Compound; Space group; Case; Theory; Result
intermetallic Sc3TiCo8; R3m; -; ML-DFT-r2SCAN; electrical resistivity times electron MFP 13.5 ×10⁻¹⁶ Ω m²
Ni3Sn4 (100) [C2/m]/Y4C5 (100) [Pbam] interface, fit 3; -; -; ML-r2SCAN+rVV10; shortest nearest-neighbour distance across the interface 1.91 Å
Pn-3m Ag2O(110) on Imma SiB3(110); -; -; ML-r2SCAN+rVV10; interfacial dipole 0.07 eV
GeO8S8Si7; Pm; -; ML-DFT-r2SCAN; average acoustic velocity 2.81 km/s
intermetallic Ti6ZnAl2; P-62m; -; ML-DFT-r2SCAN; elastic anisotropy (universal index) 0.38
intermetallic La6InCo; P4/mmm; -; ML-DFT-r2SCAN; imaginary part of the dielectric function at 633 nm 23.1
intermetallic MgTaRu2; P4/mmm; -; ML-DFT-r2SCAN; −ε_1/ε_2 at 633 nm 0.00
BrCl3CoHg; P1; -; ML-r2SCAN+U+rVV10; valence-band density-of-states effective mass 4.7 mₑ
KReO4 (potassium perrhenate); I41/a; -; ML-DFT-r2SCAN; electron effective mass m_e* along the c direction 4.9 mₑ
erbium aluminum oxide (Er2Al4O9); P-1; -; ML-DFT-r2SCAN; elastic stiffness C13 101 GPa
potassium barium tantalum oxide (KBa2Ta3O10); P4/mmm; (001) slab, from the bulk band edges; ML-DFT-r2SCAN; E_vac − E_CBM 2.39 eV
intermetallic Ca2AgAl3; Fmmm; -; ML-DFT-r2SCAN; ε_2 at 1 eV excluding the intraband (Drude) term 23.9